Properties predicted by machine learning:

CoPd3As [P21] was studied in ML-r²SCAN, where its bulk modulus equals 154 GPa.
trigonal Cu3Te6AsP [P3] was studied in ML-r²SCAN+rVV10, quasi-harmonic to first order, where its direction-averaged linear expansion coefficient α_L(300 K) computed with the r2SCAN functional equals 13.0 10⁻⁶/K.
the (10-1) monoclinic Al(OH)2Br·2H2O surface [C2/c] (from the bulk band edges) was studied in ML-r²SCAN, where its ionization energy equals 7.22 eV.
the junction between KxAg1−xNbO3 (x = 0.5) and NaTaxSb1−xO3 (x = 0.5), coherently strained to (001)-oriented K0.5Ag0.5Ta0.75Sb0.25O3 was studied in an ML model of a dielectric-dependent hybrid + spin-orbit coupling (remark: this method failed a lab check), where its conduction band discontinuity ΔE_c (positive if higher in NaTa0.5Sb0.5O3) equals 1.33 eV.